ML-r²SCAN gives Mn<sub>3</sub>Rh<sub>5</sub> (P4/mmm) a Young's modulus of 264 GPa.
ML-r²SCAN predicts that ThAs<sub>4</sub>PRh<sub>8</sub> (Cmmm) has a plasmonic quality −ε1/ε2 at 633 nm of 0.00.